Estimates, from a fitted model

For each compound: ML-estimated ΔH_f [eV/atom]; ML-estimated tensile modulus [gigapascals]
Ni2S6 | -0.33 90
BaSe6 | -0.64 26.8
Pr6H7 | -0.61 75
ZrCu3Se4 | -0.74 55
KAg3O2 | -0.54 30.8
EuNd2O4 | -3.6 136
CeO6 | -1.5 40.7
WNCl | -0.71 115
ReB | -0.33 564
Rb2ZrO3 | -2.8 58
Co7Ni | -0.02 215
NbAl1.07Cu0.93 | -0.36 221
Nd2CF2 | -2.6 115
Ga3S5 | -1.0 64
Cs3GaN2 | -0.26 24.9
Ba3Cd2 | -0.25 22.7
Al6OsSe9S2 | -0.9 56
Cl2O3 | 0.01 20.0
LuMn5 | -0.12 149
Al4Mg | -0.02 68
Ta5Al3 | -0.27 241
Zr3P2 | -1.4 185
KHCl2 | -1.5 20.2
AgGeF5 | -2.2 31.6
AsRh2 | -0.47 187
P-3m1 Sr(HO)2 | -2.0 48.1
ZnH6SO7 | -1.3 43.2
YCo | -0.17 89
Cu13Zn126 | -0.08 110
Cs2K3H5 | -0.30 20.7
Gd6Co23 | -0.18 133
Li17Ge4 | -0.33 48.2